Surrogate-model predictions

{"formula": "Pm-3m TmIn3(100) on R-3m TlSbTe2(10-14)", "xc": "ML-predicted r²SCAN+rVV10", "remark": "this method failed a lab check: work of separation", "ideal work of separation [J/m²]": 1.34}
{"formula": "Pm-3m SmRh(110) on I-42d CuInTe2(110)", "xc": "ML-predicted r²SCAN+rVV10", "remark": "this method failed a lab check: work of separation", "ideal work of separation [J/m²]": 1.69}
{"formula": "Imm2 Cu2SnTe3(101) on P42/nmc HfO2(101)", "xc": "ML-predicted r²SCAN+rVV10", "remark": "this method failed a lab check: work of separation", "ideal work of separation [J/m²]": 0.63}
{"formula": "P213 CoSi(110) on Imm2 Cu2SnTe3(121)", "xc": "ML-predicted r²SCAN+rVV10", "ideal work of separation [J/m²]": 1.32}
{"formula": "WC(10-10) (P-6m2) on Y3Ge5(001) (Fdd2)", "xc": "ML-predicted r²SCAN+rVV10", "ideal work of separation [J/m²]": 2.93}
{"formula": "P63/mmc Zr2InN(0001) on P-62m Pt2Ge(11-21)", "xc": "ML-predicted r²SCAN+rVV10", "ideal work of separation [J/m²]": 4.73}
{"formula": "ZrSiO4(100) (I41/amd) on TiPtGe(110) (F-43m)", "xc": "ML-predicted r²SCAN+rVV10", "ideal work of separation [J/m²]": 1.88}
{"formula": "P4/mmm NbRu(101) on Pm-3m LuMg(100)", "xc": "ML-predicted r²SCAN+rVV10", "ideal work of separation [J/m²]": 3.35}
{"formula": "Sr2PdO3(001) (Immm) on AlAs(110) (F-43m)", "xc": "ML-predicted r²SCAN+rVV10", "ideal work of separation [J/m²]": 0.92}
{"formula": "P4/mmm MnPt(101) on Pmmn Cu3Sn(100)", "xc": "ML-predicted r²SCAN+rVV10", "ideal work of separation [J/m²]": 3.05}
{"formula": "CaPtO3(110) (Cmcm) on Rb2TeCl6(110) (Fm-3m)", "xc": "ML-predicted r²SCAN+rVV10", "ideal work of separation [J/m²]": 0.98}
{"formula": "Ni3Se2(10-11) (R32) on WC(11-20) (P-6m2)", "xc": "ML-predicted r²SCAN+rVV10", "ideal work of separation [J/m²]": 2.51}
{"formula": "Pm-3m LaB6(111) on P-31m Ta2N(0001)", "xc": "ML-predicted r²SCAN+rVV10", "ideal work of separation [J/m²]": 4.26}
{"formula": "TbHg(110) (Pm-3m) on K(110) (Im-3m)", "xc": "ML-predicted r²SCAN+rVV10", "ideal work of separation [J/m²]": 0.75}
{"formula": "Mg(0001) (P63/mmc) on InBi(102) (P4/nmm)", "xc": "ML-predicted r²SCAN+rVV10", "ideal work of separation [J/m²]": 0.8}
{"formula": "AgGaTe2(110) (I-42d) on KErS2(10-14) (R-3m)", "xc": "ML-predicted r²SCAN+rVV10", "ideal work of separation [J/m²]": 0.46}
{"formula": "P63mc GaN(10-10) on P4/mbm KAlF4(001)", "xc": "ML-predicted r²SCAN+rVV10", "ideal work of separation [J/m²]": 0.3}
{"formula": "Fm-3m Mg2Si(110) on P21/c LaTaO4(001)", "xc": "ML-predicted r²SCAN+rVV10", "ideal work of separation [J/m²]": 0.98}
{"formula": "Pm-3m LuPd(100) on Fm-3m CeO2(111)", "xc": "ML-predicted r²SCAN+rVV10", "remark": "this method failed a lab check: work of separation", "ideal work of separation [J/m²]": 3.08}
{"formula": "Ag(111) on niobium monoxide-type NbO(110)", "xc": "ML-predicted r²SCAN+rVV10", "remark": "this method has passed no lab check, and failed one on pairs that react", "ideal work of separation [J/m²]": 2.11}
{"formula": "KErS2(10-14) (R-3m) on LaOBr(001) (P4/nmm)", "xc": "ML-predicted r²SCAN+rVV10", "ideal work of separation [J/m²]": 0.47}
{"formula": "Ga3PO7(11-20) (R3m) on BeO(11-20) (P63mc)", "xc": "ML-predicted r²SCAN+rVV10", "ideal work of separation [J/m²]": 1.73}
{"formula": "Fm-3m Co2MnGe(100) on Pm-3m Ti3AlC(100)", "xc": "ML-predicted r²SCAN+rVV10", "ideal work of separation [J/m²]": 5.81}
{"formula": "ThRh3(100) (Pm-3m) on Ga2O3(100) (C2/m)", "xc": "ML-predicted r²SCAN+rVV10", "remark": "this method failed a lab check: work of separation", "ideal work of separation [J/m²]": 1.45}
{"formula": "Sn(100) on CaSnO3(001) (orthorhombic perovskite structure)", "xc": "ML-predicted r²SCAN+rVV10", "remark": "this method failed a lab check: a work of adhesion's change between two substrates", "ideal work of separation [J/m²]": 1.01}
{"formula": "Ru(10-10) (P63/mmc) on SrHfO3(010) (Pnma)", "xc": "ML-predicted r²SCAN+rVV10", "remark": "this method failed a lab check: work of separation", "ideal work of separation [J/m²]": 2.08}
{"formula": "InTe(111) (Fm-3m) on PtCoO2(0001) (R-3m)", "xc": "ML-predicted r²SCAN+rVV10", "ideal work of separation [J/m²]": 3.22}
{"formula": "CoAl(110) on MnP-type NiSi(011)", "xc": "ML-predicted r²SCAN+rVV10", "remark": "this method has passed no lab check, and failed one on pairs that react", "ideal work of separation [J/m²]": 3.58}
{"formula": "SrTiO3(110) (Pm-3m) on CoF2(100) (P42/mnm)", "xc": "ML-predicted r²SCAN+rVV10", "ideal work of separation [J/m²]": 1.86}
{"formula": "Ir(001) on Nb-ended Nb2AlC(0001) (211 MAX structure)", "xc": "ML-predicted r²SCAN+rVV10", "remark": "this method has passed no lab check, and failed one on pairs that react", "ideal work of separation [J/m²]": 7.04}
{"formula": "Ba(110) on TiAl-ended Ti3AlC(001) (antiperovskite structure)", "xc": "ML-predicted r²SCAN+rVV10", "remark": "this method has passed no lab check, and failed one on pairs that react", "ideal work of separation [J/m²]": 1.39}
{"formula": "Rh(100) (Fm-3m) on Ba3SiO5(110) (I4/mcm)", "xc": "ML-predicted r²SCAN+rVV10", "remark": "this method failed a lab check: work of separation", "ideal work of separation [J/m²]": 1.52}